Estimates, from a fitted model

For each compound: ML-estimated melting point [kelvin]; ML-estimated Debye temperature Θ_D [kelvin]; ML-estimated formation enthalpy [eV/atom]; ML-estimated isotropic shear modulus [GPa]
YRu2 = 2000 260 -0.26 43.0
ZrMnIr = 2100 320 -0.59 78
B2IrI4Br6 = 420 110 -0.38 5.5
Rb2Ge(PSe3)2 = 770 150 -0.62 8.6
Na8CeO6 = 1300 460 -2.01 34.9
CdSn2Mo3F24 = 590 240 -2.48 13.4
Rb3F = 510 88 -1.27 1.85
Ca2ClN = 1800 440 -1.81 43.3
Tm6Ru2Ga = 1400 210 -0.50 33.2
Li2Ta = 1000 260 0.15 22.8
MnRbH3 = 820 290 -0.20 17.1
Li9N2.76S1.24 = 1200 660 -0.77 44.2
Rh2Se3 = 1400 300 -0.46 56
I4MoO = 570 120 -0.63 8.7
RuO4 = 320 200 -0.64 8.7
K3LaCl6 = 940 190 -2.43 8.0
LaCu = 970 170 -0.15 14.5
Cd2Ta3 = 1800 260 0.07 64
Ba0.48Sr0.52F2 = 1500 320 -4.20 28.6
CoHg3 = 670 130 0.10 18.6
Y2CO5 = 1900 500 -3.18 58
Fe6B2O11 = 1500 540 -1.90 64
GdAu3 = 1600 170 -0.62 30.7
OSn0.93Sr0.07 = 1200 280 -1.56 24.2
EuTl4 = 860 110 -0.29 11.6
Nd6TeO12 = 2400 410 -3.33 67
Gd26In9Co8 = 1200 200 -0.42 27.6
ErAlO3 perovskite = 2200 600 -3.77 124
Fe3Mn (Pm-3m, #221) = 1600 450 0.01 81
TaSeO = 1600 220 -1.81 39.8
GaSi = 710 390 -0.01 46.8
Ce2KBr7 = 960 150 -2.24 10.0